Estimated by a model fitted to DFT

ML-predicted r2SCAN+rVV10 run on Pm-3m HfRu(100) on P42/mnm SnO2(110) (remark: this method failed a lab check: work of separation) finished: work of interfacial separation = 4.59 J m⁻²
ML-predicted r2SCAN+rVV10 run on Ni(111) on OsO2(101) (rutile structure) (remark: this method has passed no lab check, and failed one on pairs that react) finished: work of separation (WoS) = 2.75 J m⁻²
ML-predicted r2SCAN+rVV10 run on orthorhombic YSi(010)/rhombohedral NaN3(11-20) interface (remark: this method failed a lab check: work of separation) finished: work of interfacial separation = 0.65 J m⁻²
ML-predicted r2SCAN+rVV10 run on hexagonal ZrNi3(10-10)/monoclinic BiVO4(110) interface (remark: this method failed a lab check: work of separation) finished: work of interfacial separation = 2.14 J m⁻²
ML-predicted r2SCAN+rVV10 run on hexagonal Ti3Al(10-10)/cubic V(100) interface finished: work of interfacial separation = 4.23 J m⁻²
ML-predicted r2SCAN+rVV10 run on Cmcm ZrTe5(021) on Im-3m Nb(110) finished: work of interfacial separation = 2.15 J m⁻²
ML-predicted r2SCAN+rVV10 run on I4mm BaSrTi2O6(110) [perovskite (100)] on Pm-3m CsPbCl3(100) finished: work of interfacial separation = 1.17 J m⁻²
ML-predicted r2SCAN+rVV10 run on hexagonal Ru(0001)/cubic NaCl(110) interface (remark: this method failed a lab check: work of separation) finished: work of interfacial separation = 0.71 J m⁻²